Formula; Symmetry; System; Functional; Remark; Result
Al(001)/TeO₂(100) (paratellurite type) interface; -; -; ML-r²SCAN+rVV10; this method failed a lab check; ideal work of separation (W_sep) 3.36 J m⁻²
monoclinic Sc₂S₃; C2/c, No. 15; -; ML-r²SCAN and r²SCAN+rVV10; -; high-frequency dielectric constant ε∞ 7.26
tetragonal Sr₆Ca₁₂Sn₃Po₃N₁₄; P4₁2₁2, No. 92; -; ML-r²SCAN; -; ε∞ (r2SCAN) 6.75
rhombohedral LaSi₂C(11-23) surface; R-3m, No. 166; -; ML-r²SCAN; -; work function φ 3.38 eV
largely disordered Pb₃Ni/a-SiO₂ gate stack; -; -; ML-r²SCAN; a learned potential made the glass; unrelaxed work of separation 0.07 J m⁻²
orthorhombic Sr₂TeO₅; Pnma, No. 62; -; ML-r²SCAN+rVV10; -; elastic shear modulus 60 GPa
amorphous Mg–In–Se (27 at.% Mg, 20 at.% In and 53 at.% Se); -; -; ML-r²SCAN; a learned potential made the glass; ε(0) 13.8
amorphous Ta90P10 oxynitride with 17% N; -; -; ML-r²SCAN+rVV10; a learned potential made the glass; density ρ 7.46 g/cm^3
H in Cu at 700 K; -; -; ML-r²SCAN; -; ΔG_seg at grain boundaries -0.20 eV
Sc3ZnInAg4; P1; -; ML-r²SCAN; -; bulk modulus 89 GPa
orthorhombic SrMnAuIn₅(100) surface; Imm2, No. 44; -; ML-r²SCAN; -; work function φ 4.00 eV
monoclinic AuNb₂Te₄; C2/m, No. 12; -; ML-GGA-PBEsol; -; estimated band gap Eg 0.00 eV
LaGa₂ contact on CdS(000-1); -; -; ML-r²SCAN; -; interfacial energy -1.21 J m⁻²
rhombohedral Sc₄HfCN₄(0001) surface; R-3m, No. 166; -; ML-r²SCAN; -; work function φ 4.42 eV
CrPt; Pna21; (110) surface; an ML model of the study of adsorption in HSE06 (starting from r²SCAN's structures); -; adsorption energy E_ads of H₂O calculated with the HSE06 hybrid functional -0.67 eV
β′-NbRu(101) on tetragonal SnO₂(101); -; -; ML-r²SCAN+rVV10; this method failed a lab check; separation work 4.10 J m⁻²